ML estimates for materials that may not exist (not first-principles results).

We ran ML-HSE06, on the structure from r2SCAN+U+rVV10 on Cs3K3MnCl8 in I-42m and found that its ε∞ (HSE06) is 2.39. When GaCuCl5 in P21/c is calculated with ML-DFT-r2SCAN, the r2SCAN high-frequency relative permittivity is 3.28. We ran ML-r2SCAN+U and HSE06 on Y8Sc7SbO24 in P-1 and found that its optical dielectric constant is 4.27. When Sr6NiSn4Pt3O21 in R3m is calculated with ML-DFT-r2SCAN, the r2SCAN high-frequency relative permittivity is 4.79. We ran ML-DFT-r2SCAN on BeSnO3 in Cmcm and found that its r2SCAN high-frequency relative permittivity is 3.69. When LuHfNbO6 in P212121 is calculated with ML-DFT-HSE06, the optical dielectric constant is 4.37. We ran ML-DFT-HSE06 on Sr3Al3Ge2P5 in P21/c and found that its optical dielectric constant is 9.0. We ran ML-DFT-r2SCAN on K2Ti7ZnAg28Te30 in P-1 and found that its r2SCAN high-frequency relative permittivity is 10.5. We ran ML-DFT-r2SCAN on majindeite (Mg2Mo3O8) and found that its optical dielectric constant is 5.67. We ran ML-r2SCAN+U and HSE06 on TlCrBrO2F in Pmmn and found that its optical dielectric constant is 4.35. When NiTaVO6 in C2/m is calculated with ML-HSE06, on the structure from r2SCAN, the optical dielectric constant is 5.23. We ran ML-DFT-r2SCAN on HfF4 in C2/c and found that its optical dielectric constant is 2.67. We ran ML-r2SCAN and r2SCAN+rVV10 on LaY8Sc7S24 in Pm and found that its optical dielectric constant is 6.93. When MnCoSn2Pb2O6 in R3 is calculated with ML-r2SCAN+U and HSE06, the optical dielectric constant is 6.40. When SrCa3Se2S2 in I4/mmm is calculated with ML-DFT-r2SCAN, the r2SCAN high-frequency relative permittivity is 4.76. We ran ML-DFT-HSE06 on NiP2PdAu2O10 in I-4c2 and found that its optical dielectric constant is 4.72. We ran ML-HSE06, on the structure from r2SCAN on PrAg3Te3 in R-3 and found that its ε∞ (HSE06) is 9.3. When Lu4Sb2O9 in P1 is calculated with ML-r2SCANh, the optical dielectric constant is 3.90. We ran ML-DFT-r2SCAN on C9H12BIO5 in P-1 and found that its r2SCAN high-frequency relative permittivity is 2.82. We ran ML-r2SCAN and r2SCAN+rVV10 on SnO3 in P21/m and found that its optical dielectric constant is 3.71. When CaZr2Ga3As3O15 in Cmcm is calculated with ML-DFT-r2SCAN, the optical dielectric constant is 3.62. We ran ML-DFT-r2SCAN on AlRhO3 in R-3 and found that its optical dielectric constant is 6.15. When ZnPuN2 in P3m1 is calculated with ML-DFT-HSE06, the optical dielectric constant is 9.2. When Ca5Te4S in Immm is calculated with ML-r2SCAN and r2SCAN+rVV10, the optical dielectric constant is 5.68.